Estimates for ideal, clean interfaces

ML-r²SCAN+rVV10 gives P4132 Nb3Al2C(110) on Pm-3m LiTl(110) a work of separation of 1.9 J/m².

ML-r²SCAN+rVV10 predicts that YNi2(100) (Fd-3m) on a CaO2H2(0001) (P-3m1) substrate (remark: this method failed a lab check: work of separation) has a work of separation of 1.1 J/m².

ML-r²SCAN+rVV10 predicts that Pmmn Cu3Al(001) on Fddd RuAl2(101) (remark: this method failed a lab check: work of separation) has a work of separation of 3.4 J/m².

ML-r²SCAN+rVV10 predicts that Mo(100) (Im-3m) on a Sr4P2O(101) (I4/mmm) substrate (remark: this method failed a lab check: work of separation) has a work of separation of 1.7 J/m².

ML-r²SCAN+rVV10 predicts that Fm-3m Au(110) on P3m1 CuScS2(11-20) (remark: this method failed a lab check: work of separation) has a work of separation of 1.2 J/m².

ML-r²SCAN+rVV10 predicts that Co(100) (Fm-3m) on a ScSe(100) (Fm-3m) substrate has a work of separation of 2.1 J/m².

ML-r²SCAN+rVV10 predicts that P6/mmm ThIr5(11-21) on Fd-3m YRh2(111) has a work of separation of 4.4 J/m².

ML-r²SCAN+rVV10 predicts that Fm-3m TiC(100) on P42/mnm CoF2(101) (remark: this method failed a lab check: work of separation) has a work of separation of 1.1 J/m².

ML-r²SCAN+rVV10 predicts that P63/mcm Sc5Ge3(0001) on Fm-3m Pt(110) has a work of separation of 5.7 J/m².

ML-r²SCAN+rVV10 gives RbLuS2(10-14) (R-3m) on a ZnSe(110) (F-43m) substrate a work of separation of 0.6 J/m².

ML-r²SCAN+rVV10 predicts that ScPO4(100) (zircon structure) with a La(111) overlayer (remark: this method failed a lab check: a work of adhesion's change between two substrates) has a work of separation of 1.2 J/m².

ML-r²SCAN+rVV10 predicts that Mo2N(101) (I4_1/amd) on a PtIn2(111) (Fm-3m) substrate has a work of separation of 3.3 J/m².

ML-r²SCAN+rVV10 gives LaPO4(001) (monazite structure) with a RuAl(110) overlayer (remark: this method failed a lab check: a work of adhesion's change between two substrates) a work of separation of 0.9 J/m².

ML-r²SCAN+rVV10 gives LaCuO2(01-12) (R-3m) on a GdTaO4(11-1) (P2/c) substrate a work of separation of 1.3 J/m².

ML-r²SCAN+rVV10 predicts that In(001) (I4/mmm) on a Zr5Te4(110) (I4/m) substrate has a work of separation of 1 J/m².

ML-r²SCAN+rVV10 predicts that NbSe3(001) (P2_1/m) on an Y2Ti2O7(110) (Fd-3m) substrate (remark: this method failed a lab check: work of separation) has a work of separation of 0.8 J/m².